Values estimated by a neural network (not calculations)

With ML-r²SCAN, we obtain for C15H18O5 in P21 a predicted band gap of 3.79 eV.
With ML-r²SCAN, we obtain for Ca₃Ni₈Au(112) in P4̄ a surface energy of 1.41 J/m2.
Calculations on alpha2-Au₃Zn with ML-r²SCAN yield a formation energy of -0.13 eV/atom.
Calculations on Sr₂GaRh₂ in Immm with ML-r²SCAN yield a bulk modulus of 69 GPa.
With ML-r2SCAN+U and HSE06, we obtain for SnGe₂PdF₁₂ in I4/mmm an electronic permittivity of 2.32.
With ML-r2SCAN+rVV10, we obtain for Os(0001) on ScPO4(100) (zircon structure) (remark: this method failed a lab check) a work of separation of 0.86 J/m².
With ML-r2SCAN+rVV10 with HSE06 band edges, we obtain for a hexagonal Re(101̄1)/rhombohedral KErS₂(101̄4) Schottky contact (remark: this method failed a lab check; 4f levels left out) an electron barrier of 0.62 eV.
Calculations on ScNi2Ga on CdS(000-1) with ML-r²SCAN yield an interface energy of -1.23 J/m².
With ML-r2SCAN+U+rVV10, we obtain for RbNiScCl₆ in P312 a mean electron effective mass of 24.4 m_e.
With ML-r²SCAN, we obtain for Hf2RhIr in Cmcm a predicted band gap of 0.00 eV.
With ML-r2SCAN+rVV10 with HSE06 band edges, we obtain for a TiSi₂(001) [Fddd]/hexagonal Sc₂O₂S(0001) Schottky contact (remark: this method failed a lab check) an electron barrier of 0.75 eV.
With ML-r²SCAN, we obtain for Ni3Ge on CdSe(10-10) an interface energy of 1.16 J/m².
With ML-r²SCAN, we obtain for YSc2Ge6SbTe12 in P21 (at 300 K) an isotopically pure lattice thermal conductivity of 0.91 W/(m K).
With ML-GGA-PBEsol, we obtain for Pt₅Si₄(010) in P2₁/m a surface energy of 1.63 J/m2.
With ML-BEEF-vdW, on RPBE's structures, we obtain for the (111) surface of Ga in Fm-3m an adsorption energy of S by BEEF-vdW of -0.62 eV.
With ML-r2SCAN with HSE06 band edges, we obtain for a tantalum dopant on a gallium site (Ta_Ga) in Zn₃InGaO₆ in R3m (remark: further charges may be stable) a transition level above valence band (0/-1) of 3.34 eV.